{"formula": "Ba₃ZnAu", "sg": "Amm2, orthorhombic", "xc": "ML-r2SCAN meta-GGA", "plasma frequency ω_p [eV]": 2.28}
{"formula": "Pd₅Ga₄Si₄", "sg": "I4/m, tetragonal", "xc": "ML-r2SCAN meta-GGA", "plasma frequency ω_p [eV]": 4.39}
{"formula": "MnAgSn", "sg": "I4mm, tetragonal", "xc": "ML-r2SCAN meta-GGA", "plasma frequency ω_p [eV]": 5.98}
{"formula": "TmSc2MnSiRh2", "sg": "P3m1", "xc": "ML-r2SCAN meta-GGA", "plasma frequency ω_p [eV]": 2.24}
{"formula": "YAu8Pb4", "sg": "I4/mmm", "xc": "ML-r2SCAN meta-GGA", "plasma frequency ω_p [eV]": 4.37}
{"formula": "LaHf₂Zn₆", "sg": "P6/mmm, hexagonal", "xc": "ML-r2SCAN meta-GGA", "plasma frequency ω_p [eV]": 4.00}
{"formula": "HfNiP", "sg": "P63/mmc", "xc": "ML-r2SCAN meta-GGA", "plasma frequency ω_p [eV]": 4.36}
{"formula": "HfZrMo₄", "sg": "P3m1, trigonal", "xc": "ML-r2SCAN meta-GGA", "plasma frequency ω_p [eV]": 4.91}